Every entry in this file is a machine-learned estimate of what the listed functional would return, not a calculated or measured result. Some random noise has been added.

Within the surrogate r²SCAN approximation, the interface segregation energy (referenced to the dopant inside the semiconductor, negative if the best interface site attracts it) for a single aluminum atom replacing Ge sitting between the Mo film and the Ge(110) surface (remark: an idealized interface) takes the value -0.9 eV.
Density functional theory with surrogate r²SCAN puts the interfacial segregation energy (energy at the preferred interface site, taking the semiconductor interior as zero) for the V3Si/Si(110) heterointerface hosting a single tantalum interstitial (remark: an idealized interface) at -1.8 eV.
Entry for ScNi5 (relaxed from COD 1523295) on SiGe(110) with a single beryllium atom replacing Si at the interface (remark: an idealized interface): surrogate r²SCAN segregation energy (energy change on moving the dopant from inside the semiconductor to its most stable interface site) = about -0.81 eV.
The table lists the surrogate r²SCAN bulk-to-interface segregation energy for the Sn_Si substitutional defect at the interface of Si(001) with an overlayer of Pd (remark: an idealized interface) as -1.0 eV.
